monoclinic BiS2(10-1) deposited on rhombohedral NaHoS2(0001)
functional: ML-r²SCAN+rVV10 with HSE06 band edges
remark: 4f levels left out
ΔE_v (BiS2 relative to NaHoS2): 0.0 eV

orthorhombic DyCl3(001) deposited on tetragonal HgI2(001)
functional: ML-r²SCAN+rVV10 with HSE06 band edges
remark: 4f levels left out
ΔE_v (DyCl3 relative to HgI2): -2.4 eV

orthorhombic TlAgTe(001) deposited on hexagonal MoSe2(0001), coincidence cell 2
functional: ML-r²SCAN+rVV10 with HSE06 band edges
ΔE_v (TlAgTe relative to MoSe2): 0.7 eV

R3m InGaZnO4(11-20) on P4/nmm Bi2OS2(001)
functional: ML-r²SCAN+rVV10 with HSE06 band edges
ΔE_v (InGaZnO4 relative to Bi2OS2): -1.5 eV

P63/mmc BN(0001) on P213 FeSi(100)
functional: ML-r²SCAN+rVV10 with HSE06 band edges
ΔE_v (BN relative to FeSi): -2.2 eV

orthorhombic Bi2GeO5(110) deposited on TiO2(101) [P4_2/mnm], coincidence cell 2
functional: ML-r²SCAN+rVV10 with HSE06 band edges
ΔE_v (Bi2GeO5 relative to TiO2): -0.1 eV

cubic ScPtSb(100) deposited on rhombohedral RbLuS2(10-14)
functional: ML-r²SCAN+rVV10 with HSE06 band edges
ΔE_v (ScPtSb relative to RbLuS2): 2.6 eV

rhombohedral SrNiF6(11-20) deposited on hexagonal ZnO(10-10)
functional: ML-r²SCAN+rVV10 with HSE06 band edges
ΔE_v (SrNiF6 relative to ZnO): -2.5 eV